Surrogate-model predictions

| Formula | Symmetry | Case | Method | Result |
|---|---|---|---|---|
| c-Si | - | complex formed by an interstitial K atom and a substitutional Se dopant | ML-predicted DFT-HSE06 | pairing energy (isolated defects minus complex) for (Se_Si–K_i)•• from Se_Si• + K_i• -0.14 eV |
| θ-Al2O3 | C2/m | Fe on Al's site next to Si on O's site | ML-estimated DFT-HSE06 | pairing energy (isolated defects minus complex) for (Fe_Al–Si_O)′′ from Fe_Al′ + Si_O′ 0.4 eV |